Source of all values: a machine-learned model estimating the named method's output, not calculations or measurements. Some random noise has been added.

As for the interface between Nb(110) and fluorite-type BaF2(110) containing 3.7 atoms of C per square nanometre (remark: this method failed a lab check: a work of adhesion's change between two substrates), the relaxed adhesion energy (work per area to split the interface, minimized over which surface keeps the impurity) with surrogate r2SCAN+rVV10 comes out at 0.5 J/m².
The segregation energy (best interface site versus semiconductor bulk, negative values favour pile-up) obtained with surrogate r2SCAN for interstitial Zr located at the Si(001)/La boundary (remark: an idealized interface) is -1.5 eV.
The surrogate r2SCAN prediction for the segregation energy (final minus initial energy as the dopant leaves the semiconductor interior for the best interface site) of the Nb_i defect in the interfacial region of amorphous PrYO3/Ge(001) (remark: an idealized interface; a learned potential made the glass) is -2.7 eV.
The binding energy (separated minus paired, all defects neutral) obtained with surrogate HSE06 for substitutional N on the Ge site and O on the Ge sublattice in adjacent positions in the germanium lattice is about 1.4 eV.
Using surrogate r2SCAN, we find that the impurity-modified work of separation for TiN(001) deposited over 8.7 atoms of S per square nanometre on polar orthorhombic hafnia-type HfO2(100) (remark: not checked against measurements) is 0.06 J/m².
In this work, the binding energy (cost of moving the two defects far apart, all species neutral) for a pair of adjacent defects in monoclinic HfO2 comprising N at a site normally held by O and Al occupying one Hf site at the surrogate HSE06 level is 0.6 eV.
According to surrogate r2SCAN, the dopant segregation energy for Sc at an interstitial site at the interface of Si(111) with an overlayer of TaCr2 (remark: an idealized interface) equals -2.14 eV.
The predicted neutral-pair binding energy for a pair of adjacent defects in Ge (Fd-3m) comprising a single Fe atom replacing Ge and interstitial W, using surrogate HSE06, is about 2.7 eV.
For Al occupying one Si site at the interface between VIr (relaxed from COD 2310206) and Si(111) (remark: an idealized interface), we find the surrogate r2SCAN solute segregation energy (energy with the dopant at its preferred interface site less that with it in the semiconductor) to be -1.62 eV.
Surrogate r2SCAN puts the interface segregation energy (referenced to the dopant inside the semiconductor, negative if the best interface site attracts it) for the Be_Si substitutional defect where amorphous ScTaO4 meets SiGe(001) (remark: an idealized interface; a learned potential made the glass) at about -1.16 eV.
Based on surrogate r2SCAN, the work of separation after relaxation for Pd(001) deposited over H at a coverage of 2/3 ML on Pd-ended PdCoO2(0001) (delafossite structure) (remark: not checked against measurements) is estimated at 2.75 J/m².
